# Values estimated by a neural network for real and hypothetical materials (not first-principles results)

* Y2CuS [P6/mmm]: ML-r2SCAN meta-GGA ρλ 20.9 ×10⁻¹⁶ Ω m²